orthorhombic InK2RbAs2 [Imm2, orthorhombic] by ML-GW (G₀W₀@r2SCAN) → predicted band-gap energy 1.30 eV
rhombohedral Ge2MoN4 [R3m, rhombohedral] by ML-HSEsol → predicted band-gap energy 1.61 eV
orthorhombic yttrium oxynitrate [Pcca, orthorhombic] by ML-HSE06 → predicted band-gap energy 4.67 eV
rhombohedral Mg2Y5Sr3Te5N5 [R3m, rhombohedral] by ML-HSE06 → predicted band-gap energy 1.23 eV
monoclinic C13H12S3 [P2_1, monoclinic] by ML-HSE06 → predicted band-gap energy 3.01 eV
triclinic LiSSe4 [P-1, triclinic] by ML-HSE06 → predicted band-gap energy 1.63 eV
tetragonal NiTiP2O8 [I4/m, tetragonal] by ML-HSE06 → predicted band-gap energy 3.75 eV
LaHI2 [R3m] by ML-HSE06 → predicted band-gap energy 3.98 eV
rhombohedral InLi2NaO3 [R-3, rhombohedral] by ML-HSE06 → predicted band-gap energy 4.33 eV
tetragonal Bi8Ge5O24C [I-4, tetragonal] by ML-DD-r2SCANH with spin-orbit coupling → predicted band-gap energy 5.00 eV
monoclinic Rb2B3N4H [P2_1/c, monoclinic] by ML-HSE06 → predicted band-gap energy 3.64 eV
HgSn7(SCP)8F8 [Cm] by ML-evGW0 → predicted band-gap energy 2.86 eV